Neural-network predictions (not first-principles results):

[ML-r²SCAN+rVV10 with HSE06 band edges] GaAs (100)/MoSe2 (0001) interface, lattice match 2: valence offset (film less substrate) = 0.88 eV
[ML-r2SCAN] tetragonal CsBaRu2Ni2As4 (P-4m2, No. 115): bulk modulus = 58 GPa